Estimated by a model fitted to DFT

Compound; Theory; Remark; Work of separation [J/m²]
Cu (110)/InGaSb2 (001) [zincblende (100)] junction; estimated r2SCAN+rVV10; this method failed a lab check: work of separation; 1.69
SnTe (110)/CdZnTe2 (100) [zincblende (110)] junction; estimated r2SCAN+rVV10; -; 0.57
Ac (111)/NdCd (100) junction; estimated r2SCAN+rVV10; -; 1.74
rhombohedral Al2O3 (0001)/Mg2Sn (111) junction; estimated r2SCAN+rVV10; -; 2.12
Al-ended Ti3AlC2 (0001)–Be (0001) interface; estimated r2SCAN+rVV10; this method has passed no lab check, and failed one on pairs that react; 2.59
NiAl(110) on NbN(110) (rock salt structure); estimated r2SCAN+rVV10; this method has passed no lab check, and failed one on pairs that react; 2.82
Nb2AlC (0001)/SrGa2Te4 (010) junction; estimated r2SCAN+rVV10; this method failed a lab check: work of separation; 1.46
ErMg (111)/Ni2Ge (001) junction; estimated r2SCAN+rVV10; -; 3.67
LaCu2 (0001)/Fe4N (110) junction; estimated r2SCAN+rVV10; -; 3.2
Ti2InN (0001)/hexagonal YSi2 (11-20) junction; estimated r2SCAN+rVV10; -; 3.26
ZrNi3 (0001)/PrB6 (111) junction; estimated r2SCAN+rVV10; -; 2.79
Au(111) on ZrC(110) (rock salt structure); estimated r2SCAN+rVV10; this method has passed no lab check, and failed one on pairs that react; 2.97
Ti2AlN (10-10)/Te (10-10) junction; estimated r2SCAN+rVV10; this method failed a lab check: work of separation; 1.73
P63/mmc NiAs(10-10) on Cmcm CaPtO3(110); estimated r2SCAN+rVV10; this method failed a lab check: work of separation; 2.21
NbB2 (11-20)/BiGaO3 (010) junction; estimated r2SCAN+rVV10; this method failed a lab check: work of separation; 0.82
Dy (0001)/AlB2 (0001) junction; estimated r2SCAN+rVV10; -; 4.47
R-3m Bi4Se3(0001) on Pnma GeSe(001); estimated r2SCAN+rVV10; this method failed a lab check: work of separation; 0.32
TiN(001) on Co-ended CoSi(111) (FeSi structure); estimated r2SCAN+rVV10; this method has passed no lab check, and failed one on pairs that react; 1.91
Nb5B6 (010)/CdCl2 (0001) junction; estimated r2SCAN+rVV10; this method failed a lab check: work of separation; 1.3
I4/mmm Pt2Si(101) on Fd-3m NdMg2(110); estimated r2SCAN+rVV10; -; 3.01
Ho (10-10)/ZrN (100) junction; estimated r2SCAN+rVV10; -; 2.34
Pnma Pd3B(010) on P4/mbm Hf3Ge2(110); estimated r2SCAN+rVV10; -; 4.13
Bi (0001)/ZrIr3 (100) junction; estimated r2SCAN+rVV10; -; 2.71
HfIr3 (100)/Sr3Sn2O7 (100) junction; estimated r2SCAN+rVV10; this method failed a lab check: work of separation; 2.41
NdPO4 (010)/Ga2Se3 (010) junction; estimated r2SCAN+rVV10; -; 0.48
TiSi2 (010) [Cmcm]/W5Si3 (100) junction; estimated r2SCAN+rVV10; -; 3.64
Ru (10-10)/NbB (010) junction; estimated r2SCAN+rVV10; -; 5.66
SrMg (111)/Mo2N (001) junction; estimated r2SCAN+rVV10; -; 2.27
Al(111) on BaWO4(101) (scheelite structure); estimated r2SCAN+rVV10; this method failed a lab check: a work of adhesion's change between two substrates; 0.58
Pt (100)/ZnGa2Se4 (001) junction; estimated r2SCAN+rVV10; this method failed a lab check: work of separation; 2.54
Si-ended Mo3Si (110)–CuZn (110) interface; estimated r2SCAN+rVV10; this method has passed no lab check, and failed one on pairs that react; 2.7
Cu2SnTe3 (010)/B6P (10-11) junction; estimated r2SCAN+rVV10; this method failed a lab check: work of separation; 1.58